Estimates for ideal, clean interfaces

crystal, theory, remark, work of separation [J/m²]
CsCl-type LiTl(110)/rhombohedral ScBO3(10-11) interface, ML-predicted r2SCAN+rVV10, this method failed a lab check: work of separation, 0.83